Properties predicted by machine learning (not first-principles results):

Calculations on MoPd<sub>2</sub> (space group #10) with ML-DFT-r2SCAN yield a predicted band-gap energy of 0.00 eV.

Calculations on PrAlO<sub>3</sub> (praseodymium aluminate) (space group #62) with ML-DFT-r2SCAN yield a bulk modulus B<sub>0</sub> of 200 GPa.